Crystal  Method  Remark  Static dielectric constant
amorphous Sn29As38Se33 (at.%)  ML-r2SCAN meta-GGA  a learned potential made the glass  26
amorphous SiO2–Al2O3–GeO2 (89.7 mol% SiO2, 8.1 mol% Al2O3, 2.2 mol% GeO2)  ML-r2SCAN meta-GGA  a learned potential made the glass  4.1
amorphous (TiO2)0.519(Ga2O3)0.244(Ta2O5)0.237  ML-r2SCAN meta-GGA  a learned potential made the glass  18
amorphous Si0.51Ca0.49O1.4N0.07  ML-r2SCAN meta-GGA  a learned potential made the glass  9
amorphous Ti67Ta33 oxide  ML-r2SCAN meta-GGA  a learned potential made the glass  26
amorphous (Al2O3)0.466(ZrO2)0.496(La2O3)0.038  ML-r2SCAN meta-GGA  a learned potential made the glass  14
amorphous Si59Li21Al20 oxide  ML-r2SCAN meta-GGA  a learned potential made the glass  5.3
amorphous Mg0.73Hf0.27O1.05N0.14  ML-r2SCAN meta-GGA  a learned potential made the glass  14
amorphous (SiO2)0.44(In2O3)0.19(ZrO2)0.226(SnO2)0.143  ML-r2SCAN meta-GGA  a learned potential made the glass  12
amorphous Ge0.52B0.34La0.14O0.76N0.67  ML-r2SCAN meta-GGA  a learned potential made the glass  11
amorphous Si0.76Hf0.24O0.62N0.92  ML-r2SCAN meta-GGA  a learned potential made the glass  10
amorphous Si57C43 (mass density 2.380 g cm⁻³)  ML-r2SCAN meta-GGA  a learned potential made the glass  14
amorphous Mg10Si11Sb19Te60 (at.%)  ML-r2SCAN meta-GGA  a learned potential made the glass  22
amorphous Ga24Si38Te22Se16 (at.%)  ML-r2SCAN meta-GGA  a learned potential made the glass  14
amorphous La55Ca36Si9 oxide  ML-r2SCAN meta-GGA  a learned potential made the glass  20
amorphous (ZnO)0.55(HfO2)0.25(SiO2)0.2  ML-r2SCAN meta-GGA  a learned potential made the glass  13